Estimates for ideal, clean interfaces

Fd-3m TiW(100) [bcc (100)] on Cmcm CaSO4(010); ML-predicted r2SCAN+rVV10 (remark: this method failed a lab check: work of separation); work of separation 0.82 J/m²
tetragonal Zr2Si(001)/orthorhombic Ca2Si(100) stack; ML-predicted r2SCAN+rVV10 (remark: this method failed a lab check: work of separation); work of separation 1.7 J/m²
orthorhombic FeAl6(001)/tetragonal YVO4(100) stack; ML-predicted r2SCAN+rVV10 (remark: this method failed a lab check: work of separation); work of separation 1.3 J/m²
orthorhombic PtSi(011)/cubic TiCoSb(110) stack; ML-predicted r2SCAN+rVV10 (remark: this method failed a lab check: work of separation); work of separation 2.56 J/m²
tetragonal LaOCl(001)/monoclinic AlNbO4(001) stack; ML-predicted r2SCAN+rVV10; work of separation 0.31 J/m²
Pt(001)/Sc2Si2O7(110) stack; ML-predicted r2SCAN+rVV10 (remark: this method failed a lab check: a work of adhesion's change between two substrates); work of separation 0.95 J/m²
Pm-3m ScAl3(111) on Pm-3m HfIr3(110); ML-predicted r2SCAN+rVV10; work of separation 4.98 J/m²
cubic Cs(110)/tetragonal Ba2Nb5O9(001) stack; ML-predicted r2SCAN+rVV10; work of separation 0.78 J/m²
orthorhombic AuSn4(010)/hexagonal NbN(10-12) stack; ML-predicted r2SCAN+rVV10; work of separation 2.84 J/m²
Fm-3m LaMg3(111) on I4/mmm TaNi2(001); ML-predicted r2SCAN+rVV10; work of separation 3.29 J/m²
Pm-3n Nb3Te(100) on Pm-3n Nb3Ge(100); ML-predicted r2SCAN+rVV10; work of separation 4.79 J/m²
P63/mmc Ti2AlN(0001) on Fddd TiSi2(111); ML-predicted r2SCAN+rVV10; work of separation 3.94 J/m²
cubic LaNi2(111)/cubic Co2FeAl(111) stack; ML-predicted r2SCAN+rVV10; work of separation 2.89 J/m²
R-3c LaCuO3(11-20) on Fm-3m YPo(100); ML-predicted r2SCAN+rVV10; work of separation 3.77 J/m²
rhombohedral RbIO3(11-20)/orthorhombic Y3GaO6(110) stack; ML-predicted r2SCAN+rVV10; work of separation 0.79 J/m²
tetragonal NbGa3(101)/cubic Fe3Si(100) stack; ML-predicted r2SCAN+rVV10; work of separation 3.75 J/m²